formula  symmetry  method  remark  result
Pd5IrSe12  C2/m  ML-r²SCAN+rVV10  -  formation enthalpy -0.3 eV/atom
P-3m1 MgCl2(0001) on Amm2 BaTiO3(010)  -  ML-r²SCAN+rVV10 with HSE06 band edges  -  valence-band offset (film minus the substrate) -2.0 eV
Tl impurity in Ni at T = 600 K  -  ML-r²SCAN  -  ΔG_seg at grain boundaries -1.0 eV
Pm-3m RuAl(100) on F-43m BAs(110)  -  ML-r²SCAN+rVV10 with HSE06 band edges  this method failed a lab check  electron barrier height 1.4 eV